These calculated values have been blurred a little, so none is exact.

The binding energy (positive if they attract) (between neutral defects) for C substituting for N neighboring Be substituting for B in c-BN, according to approximate HSE06, is 1.45 eV.
In the approximate HSE06 description of La substituting for Ca neighboring La substituting for Ca in fluorite CaF$_2$, the binding energy (positive if they attract) (between neutral defects) is about 1.40 eV.
The short answer is that the approximate HSE06 transition level above valence band (-1/-2) for a Zn vacancy defect neighboring P substituting for Te in cubic ZnTe (F$\bar{4}$3m) (remark: P_Te–v_Zn can rearrange into a lower defect) is 0.13 eV.
The value we adopt for the approximate r²SCAN segregation energy per defect of a Σ3 (111) twin boundary in iridium with sulfur replacing the host atom at one spacious site per 3 boundary unit cells is -0.30 eV.
Property: metastable transition level above valence band (+1/0); system: Ta substituting for Zr neighboring Si substituting for Zr in monoclinic ZrO$_2$ (P2$_1$/c); approximate r²SCAN value: about 4.0 eV.
For the binding energy (positive if they attract) (between neutral defects) for H in an interstitial position neighboring an Al vacancy defect in 2H-AlN (remark: v_Al can rearrange into a lower defect), the approximate HSE06 value is 5.98 eV.
